compound & functional & remark & result \\
\hline
In$_{0.375}$Ga$_{0.625}$As$_{0.0625}$Sb$_{0.9375}$/Ge, pseudomorphic on GaAs(110) & ML-HSE06 + SOC & this method failed a lab check & valence-band offset (In$_{0.375}$Ga$_{0.625}$As$_{0.0625}$Sb$_{0.9375}$ minus Ge) 0.67 eV \\
GaSb/In$_{0.9375}$Ga$_{0.0625}$As$_{0.1875}$P$_{0.8125}$, pseudomorphic on InP(001) & ML-HSE06 + SOC & this method failed a lab check & valence-band offset (GaSb minus In$_{0.9375}$Ga$_{0.0625}$As$_{0.1875}$P$_{0.8125}$) 1.16 eV \\